Machine-learning estimates, not calculations

ZrO2 [P21/c], Na(i) in the +1 charge state, monoclinic
functional: surrogate r2SCAN
rate-limiting migration barrier: 2.34 eV

In2O3 [Ia-3], Ta migration by the interstitial mechanism, bixbyite, charge +2
functional: surrogate r2SCAN
energy barrier for diffusion (excluding formation): 1.65 eV

4H-SiC, complex of Sb at a C site and Ti substituting for Si
functional: ML-predicted HSE06
neutral binding energy: 1.32 eV

diamond cubic Si [Fd-3m], complex of a V_Si vacancy and an extra, interstitial Co atom
functional: ML-predicted HSE06
fixed-charge binding energy for v_Si(-1) + Co_i(+1) → v_Si–Co_i(0): 1.73 eV